Machine-learning estimates, not calculations

ML-predicted r2SCAN+rVV10 run on NdPt2(110)/Pd3B(001) finished: ideal work of separation = 3.16 J/m2
ML-predicted r2SCAN+rVV10 run on CoGe2(110)/SrN6(001) (remark: this method failed a lab check: work of separation) finished: ideal work of separation = 0.72 J/m2
ML-predicted r2SCAN+rVV10 run on BaHI(001)/Ba2ZnAs2(010) finished: ideal work of separation = 0.31 J/m2
ML-predicted r2SCAN+rVV10 run on Co(0001) deposited on tugarinovite-type MoO2(100) (remark: this method has passed no lab check, and failed one on pairs that react) finished: ideal work of separation = 2.09 J/m2
ML-predicted r2SCAN+rVV10 run on ZrIr3(100)/RbBr(100) (remark: this method failed a lab check: work of separation) finished: ideal work of separation = 0.51 J/m2
ML-predicted r2SCAN+rVV10 run on Pnma PdSi(011) on P42/mnm MoO2(101) finished: ideal work of separation = 1.92 J/m2
ML-predicted r2SCAN+rVV10 run on YH2(110)/InF3(10-14) (remark: this method failed a lab check: work of separation) finished: ideal work of separation = 3.11 J/m2
ML-predicted r2SCAN+rVV10 run on RbLaS2(10-14)/BaF2(110) finished: ideal work of separation = 0.71 J/m2
ML-predicted r2SCAN+rVV10 run on AlAs(100)/PdS2(001) finished: ideal work of separation = 0.64 J/m2
ML-predicted r2SCAN+rVV10 run on Ru7B3(10-10)/Ga(001) finished: ideal work of separation = 3.6 J/m2
ML-predicted r2SCAN+rVV10 run on Fe3Al(110)/PtS(101) (remark: this method failed a lab check: work of separation) finished: ideal work of separation = 2.84 J/m2
ML-predicted r2SCAN+rVV10 run on AgMg(110) deposited on scheelite-type BaWO4(101) (remark: this method failed a lab check: a work of adhesion's change between two substrates) finished: ideal work of separation = 0.47 J/m2
ML-predicted r2SCAN+rVV10 run on Pd3Sn(111)/TiGe2(010) finished: ideal work of separation = 2.74 J/m2
ML-predicted r2SCAN+rVV10 run on CuAl(11-2)/Ni3N(10-11) finished: ideal work of separation = 4.36 J/m2
ML-predicted r2SCAN+rVV10 run on P-3m1 Ta2C(01-11) on Fd-3m HfW2(110) finished: ideal work of separation = 4.43 J/m2
ML-predicted r2SCAN+rVV10 run on SrCN2(11-20)/LaNbO4(22-1) finished: ideal work of separation = 0.93 J/m2